Estimates, from a fitted model

Columns: ML-estimated low-frequency dielectric constant; ML-estimated enthalpy of formation [eV/atom]
La3O7Ta is 27 -3.68
Br3Nd5O10Te2 is 13 -2.80
Cl6GeNi is 5.0 -1.05
H2O5SiSr2 is 8 -2.73
Si0.47Ge0.53O2 is 5.6 -2.52
FeScSe3 is 18 -1.11
Ba2Co2Se5 is 16 -1.16
Ca0.4Mg0.6SiSnO5 is 12 -2.77
Ag4S9Ti2Zn3 is 10 -0.81
Br3Rh [C2/m] is 6.4 -0.59
As2Hg is 18 0.02
Si0.5Ga0.5 [P3121] is 25 -0.01
Eu2Ga2O7Rb2 is 12 -2.63
BaNd2O4 is 23 -3.50
Ba0.87Ca0.13ZrO3 is 53 -3.68
CaHo2NiO5 is 20 -3.15
F11InSr4 is 8 -3.86
EuS4V is 13 -1.37
HoScSe3 is 21 -2.00
NaAgWO4 is 9 -1.78
MnNdO6Ta is 26 -3.00
Ba6Na2O17P2Ta2 is 18 -3.16
AlGd3O6 [Cmc21] is 14 -3.74
BrISr is 9 -2.24